Q: What does an ML model of the study of adsorption in HSE06 (starting from r2SCAN's structures) give for SrCa₂Pd₈Pt(10-14) (R-3m)?
A: The adsorption energy E_ads of O at the HSE06 level is 0.3 eV.

Q: What does ML-r2SCAN with HSE06 band edges give for Li on Mg's site in MgGeO3 (Pnma) (in the growth that favours it most) (remark: further charges may be stable)?
A: The midgap formation energy is 0.5 eV.

Task: estimate the ML-r2SCAN+rVV10 result for the (11-21) surface of Rb2Sc6Te9 (P-62m).
Answer: surface formation energy 0.5 J m-2

Task: estimate the ML model of the study of a defect (r2SCAN+rVV10, against HSE06's band edges, with one trapped carrier's self-interaction removed) result for a Si-for-Sb substitution (Si(Sb)) in Rb₄KCuSb₂ (R-3m) (remark: further charges may be stable).
Answer: E_form (mid-gap Fermi level, growth conditions favoring the defect) 1.4 eV

Task: estimate the ML-r2SCAN with HSE06 band edges result for a H-for-O substitution (H(O)) in YZr₂VO₈ (I-42m) (remark: further charges may be stable).
Answer: charge-state transition level (+/0) referenced to the VBM 3.1 eV

Q: What does ML-DD-RSH-CAM with spin-orbit coupling give for LiSr₂Cd₂As₃ (P6₃/mmc)?
A: The estimated band gap E_g is 1.1 eV.

Task: estimate the ML-r2SCAN meta-GGA result for CdZn7Se8 (F-43m).
Answer: static dielectric constant κ 10

Task: estimate the ML-r2SCAN+rVV10 result for SiAg₂SnTe₂S₂(0 1 0) (Imm2) (from the bulk band edges).
Answer: IP 5.2 eV

Task: estimate the ML-r2SCAN meta-GGA result for ZnHgO₂ (Pna2₁).
Answer: r2SCAN electronic dielectric constant 7.0

Task: estimate the ML-r2SCAN with hybrid band edges result for the GaN/Ta₀.₇Mg₀.₃O₂.₀₅ interface (remark: a learned potential made the glass; this method failed a lab check).
Answer: conduction band offset (CBO, barrier for electrons) 1.6 eV

Q: What does ML-r2SCAN+rVV10 give for Sr5MgSe6 (C2/m)?
A: The m_h is 0.9 mₑ.

Task: estimate the ML-r2SCAN meta-GGA result for Zr₆CrGa₂PtN₃ (R-3m).
Answer: bulk modulus 163 GPa